Machine-learning estimates, not calculations

The Fe_Ga–Br_N pair in wurtzite gallium nitride was studied in estimated HSE06, where its binding energy (positive if they attract) (Br_N(+2) + Fe_Ga(-1) → Br_N–Fe_Ga(+1)) equals 1.65 eV.

Within ML-HSE06, the Co_i–Be_i pair in orthorhombic HfO2 (hafnium oxide) (space group Pca21) (remark: shallow levels aren't counted) is found to have a transition level above valence band (0/-1) of 4.93 eV.

Within estimated HSE06, a defect pair of an interstitial vanadium atom and a Na dopant on a Si site in alpha-quartz silica (space group P3221) is found to have a binding energy (positive if they attract) (Na_Si(-2) + vanadium_i(+1) → Na_Si–vanadium_i(-1)) of 4.39 eV.

Within ML-predicted HSE06, the I_Sb–Hf_Ga pair in cubic gallium antimonide is found to have a binding energy (positive if they attract) (Hf_Ga(+1) + I_Sb(0) + 2 e⁻ → Hf_Ga–I_Sb(-1)) of 0.54 eV.

Within surrogate HSE06, the O_i–S_Ge pair in diamond-cubic germanium (space group Fd-3m) is found to have a binding energy (positive if they attract) (S_Ge(+1) + O_i(0) → S_Ge–O_i(+1)) of 0.47 eV.

As on N's site next to Sn on Al's site in wurtzite AlN (space group P63mc) was studied in estimated HSE06, where its binding energy (positive if they attract) (As_N(+2) + Sn_Al(+1) → As_N–Sn_Al(+3)) equals -0.9 eV.

Within ML-estimated HSE06, Hf on Mg's site next to interstitial K in MgO (space group Fm-3m) is found to have a binding energy (positive if they attract) (between neutral defects) of 0.51 eV.

Migration of the Nb interstitial in orthorhombic disilicon dinitride oxide (2+ charge state) was studied in ML-estimated r²SCAN, where its migration barrier equals 0.93 eV.

The Cr_i–C_Si pair in beta-silicon nitride was studied in ML-HSE06 (remark: shallow levels aren't counted), where its transition level below conduction band (0/-1) equals 2.47 eV.

Within ML-HSE06, the Sb_Ga–In_Ga pair in ZB gallium arsenide is found to have a binding energy (positive if they attract) (In_Ga(0) + Sb_Ga(+2) → In_Ga–Sb_Ga(+2)) of -0.02 eV.

Within surrogate HSE06, the P_C–Au_C pair in cubic C (carbon) (space group Fd-3m) is found to have a binding energy (positive if they attract) (Au_C(0) + P_C(+1) → Au_C–P_C(+1)) of 0.75 eV.

Migration of the Mo interstitial in β-gallium oxide (3+ charge state) was studied in surrogate r²SCAN, where its migration barrier equals 1.46 eV.

Migration of the Al interstitial in tetragonal strontium titanate (3+ charge state) was studied in ML-estimated HSE06, where its migration barrier equals 1.08 eV.

The N_O–Ge_La pair in A-type lanthanum oxide was studied in ML-HSE06 (remark: shallow levels aren't counted), where its transition level above valence band (+4/+3) equals 1.74 eV.

Migration of the vanadium interstitial in rutile germanium dioxide (3+ charge state) was studied in estimated HSE06, where its migration barrier equals 1.36 eV.

The N_Si–As_Si pair in 4H-silicon carbide (space group P63mc) was studied in ML-predicted HSE06, where its binding energy (positive if they attract) (Fermi level at mid-gap) equals -0.15 eV.

The Zn_Mo–Be_Mo pair in 2H-molybdenum disulfide was studied in ML-HSE06 (remark: shallow levels aren't counted), where its transition level above valence band (-1/-2) equals 0.6 eV.

Fe on Al's site next to interstitial Na in alpha-Al2O3 (space group R-3c) was studied in ML-HSE06, where its binding energy (positive if they attract) (Fe_Al(-1) + Na_i(-1) → Fe_Al–Na_i(-2)) equals 1.42 eV.

Within ML-HSE06, Ga on W's site next to interstitial Cu in 2H-WSe2 (space group P63/mmc) is found to have a binding energy (positive if they attract) (Ga_W(-1) + Cu_i(+1) → Ga_W–Cu_i(0)) of 0.63 eV.

Within surrogate HSE06, the Fe_i–Zr_Al pair in zinc-blende aluminum arsenide is found to have a binding energy (positive if they attract) (Fermi level at the valence band's top) of -0.31 eV.

The K_i–v_O pair in monoclinic zirconia (space group P21/c) was studied in estimated HSE06 (remark: shallow levels aren't counted), where its transition level above valence band (+1/0) equals 4.61 eV.

An As dopant on a N site adjacent to a Zn dopant on a B site in hexagonal boron nitride was studied in surrogate HSE06, where its binding energy (positive if they attract) (As_N(+1) + Zn_B(+1) → As_N–Zn_B(+2)) equals 3.33 eV.

Within ML-estimated HSE06, the Sc_Hf–Ga_Hf pair in monoclinic HfZrO4 (HZO) (space group Pc) (an ordered alloy) is found to have a binding energy (positive if they attract) (Fermi level at the host's own trapped hole's level) of 0.73 eV.

The Ni_i–N_i pair in silicon-I was studied in estimated HSE06, where its binding energy (positive if they attract) (N_i(-1) + Ni_i(0) → N_i–Ni_i(-1)) equals 0.86 eV.